Properties predicted by machine learning (not first-principles results):

| crystal | space group | case | theory | remark | result |
|---|---|---|---|---|---|
| GdK2F5 | Pnma | H_i center, in the growth that favours it most | ML-r2SCAN with HSE06 band edges | further charges may be stable | formation energy (EF = Eg/2) 1.4 eV |
| CuTlTeS3 | P2_13 | - | ML-r2SCAN+rVV10 | - | incompressibility 23 GPa |
| NaLiCaMgP2 | P3m1 | - | ML-DFT-HSE06 | - | predicted band gap Eg 2.0 eV |
| indium monotelluride (InTe) | R3m | N_Te center | ML-r2SCAN+rVV10 with HSE06 band edges | further charges may be stable | (0/-1) CTL above the VBM 0.1 eV |